formula & space group & theory & remark & result \\
\hline
BaYLu$_2$W$_2$ & Pm, no. 6 & ML-DFT (LDA) & - & predicted band gap 0.00 eV \\
CoS$_2$(100) [Pa-3] on top of GaAs(110) [F-43m] & - & ML-r²SCAN+rVV10 & this method failed a lab check & work of separation 0.58 J/m² \\